A fitted model's guesses for known or invented materials (not simulated directly).

| formula | symmetry | method | formation energy from the elements [eV atom⁻¹] |
|---|---|---|---|
| SiNF | R3m | ML-r²SCAN+rVV10 | -2.14 |
| PbPF | No. 63 | ML-r2SCAN meta-GGA | -1.22 |